# Neural-network predictions for known or invented materials (not calculations)

Compound  Functional  Remark  Work of separation [J m⁻²]
film of tetragonal Bi2O2Te(112) on cubic ZnTe(110), coincidence cell 2  ML-r2SCAN+rVV10  this method failed a lab check  0.4
film of Fe2P-type Pd2Si(10-10) on rhombohedral CdCl2(0001)  ML-r2SCAN+rVV10  this method failed a lab check  0.3
film of cubic GaN(110) on CsCl-type ErMg(110)  ML-r2SCAN+rVV10  this method failed a lab check  3.0
Pnma Cd2GeAs4(100) on R-3m BaSiF6(11-20)  ML-r2SCAN+rVV10  this method failed a lab check  0.3
film of cubic LaRh2(111) on cubic Ge(111)  ML-r2SCAN+rVV10  this method failed a lab check  2.7
film of cubic perovskite KTaO3(110) on tetragonal FePt(101)  ML-r2SCAN+rVV10  this method failed a lab check  1.6
film of orthorhombic GeSe(001) on tetragonal BaO2(001)  ML-r2SCAN+rVV10  this method failed a lab check  0.4
film of anticotunnite Cs2S(100) on orthorhombic SrN6(011)  ML-r2SCAN+rVV10  this method failed a lab check  0.3
film of cubic ZnTe(110) on rhombohedral CdCl2(0001)  ML-r2SCAN+rVV10  this method failed a lab check  0.2
Fm-3m LuS(100) on P63mc InN(10-10)  ML-r2SCAN+rVV10  this method failed a lab check  2.4
film of trigonal SrGeTeO6(0001) on hexagonal WSe2(0001)  ML-r2SCAN+rVV10  this method failed a lab check  0.3
film of cubic Cu3TaS4(110) on trigonal Pr2O3(0001)  ML-r2SCAN+rVV10  this method failed a lab check  0.9
film of hexagonal NdGa2(10-11) on cubic LuMg(110)  ML-r2SCAN+rVV10  this method failed a lab check  2.2
film of hexagonal Cd(0001) on monoclinic MoO2(010)  ML-r2SCAN+rVV10  this method failed a lab check  0.7
film of low-BaSi2O5(100) on palmierite-type Sr3V2O8(0001)  ML-r2SCAN+rVV10  this method failed a lab check  1.2
Pnma Ni2Si(001) on Pnma LaYO3(001), fit 3  ML-r2SCAN+rVV10  this method failed a lab check  2.1
Ccce AuSn4(001) on P42/mnm SnO2(110), fit 3  ML-r2SCAN+rVV10  this method failed a lab check  1.2
film of orthorhombic MgB7(011) on trigonal Ta2C(0001), coincidence cell 3  ML-r2SCAN+rVV10  this method failed a lab check  4.7
film of rhombohedral LiRhO2(10-14) on D03 Fe3Si(110)  ML-r2SCAN+rVV10  this method failed a lab check  2.9
film of CsCl-type VTc(100) on tetragonal SnO2(100)  ML-r2SCAN+rVV10  this method failed a lab check  4.3
film of hexagonal LaCu2(10-11) on cubic RuSi(100)  ML-r2SCAN+rVV10  this method failed a lab check  3.1
film of tetragonal BaTe3(101) on rutile-type CoF2(110)  ML-r2SCAN+rVV10  this method failed a lab check  0.6
film of L12 NbRh3(100) on rhombohedral LaAlO3(11-20)  ML-r2SCAN+rVV10  this method failed a lab check  2.2
Pnma GdGaO3(001) on Pnma Fe3C(110)  ML-r2SCAN+rVV10  this method failed a lab check  2.3
film of body-centered cubic V(110) on rhombohedral Sr3P2O8(01-12)  ML-r2SCAN+rVV10  this method failed a lab check  1.1
film of hexagonal KSnAs(10-10) on monoclinic ScAl3N4(010) [wurtzite (11-20)]  ML-r2SCAN+rVV10  this method failed a lab check  0.7
film of bct In(001) on tetragonal BaCu2O2(112)  ML-r2SCAN+rVV10  this method failed a lab check  1.0
film of monoclinic TiS3(001) on cubic InSb(110), coincidence cell 2  ML-r2SCAN+rVV10  this method failed a lab check  0.2
film of cubic MgAl2O4(100) on orthorhombic AlInN2(010) [wurtzite (10-10)]  ML-r2SCAN+rVV10  this method failed a lab check  2.4
P42/nmc HfO2(001) on Fm-3m YP(100)  ML-r2SCAN+rVV10  this method failed a lab check  1.1
film of hexagonal BeO(11-20) on pyrite-type PdAs2(100), coincidence cell 2  ML-r2SCAN+rVV10  this method failed a lab check  0.4
film of cubic PbSe(110) on loellingite FeAs2(101)  ML-r2SCAN+rVV10  this method failed a lab check  1.0